Note: every value here is a machine-learned estimate of the named method's result; none was calculated or measured. Some random noise has been added.

In ML-predicted r2SCAN, the interfacial segregation energy associated with a single Mo interstitial at the interface that Ge(001) forms with amorphous La2O3 (remark: an idealized interface; a learned potential made the glass) is -1.5 eV.
When the nearest-neighbour pair of Na at a site normally held by Si and an interstitial Pd atom in Si is treated with ML-predicted HSE06, the neutral binding energy (referenced to the two isolated neutral defects, positive if pairing is favoured) is 2.8 eV.
The table lists the ML-predicted HSE06 binding energy (energy released when two neutral defects form a neutral pair) for the Pt interstitial adjacent to the Zn interstitial in BN (F-43m) as 2.6 eV.
Property: pair binding energy (energy of the isolated neutral defects minus that of the neutral pair); system: SiGe (F-43m) containing the F_i defect and the Ni_Si substitutional defect as nearest neighbours; ML-predicted HSE06 value: 0.79 eV.
Going by ML-predicted r2SCAN, the interfacial segregation energy for Sb on the Si sublattice at the boundary between SiGe(110) and a film of NiSi (remark: an idealized interface) should be -0.4 eV.
For the defect-defect binding energy for the 1NN complex of the Cl_Si substitutional defect with a substitutional Zr atom in Si (Fd-3m) (remark: all defects neutral), the ML-predicted HSE06 value is 2.7 eV.
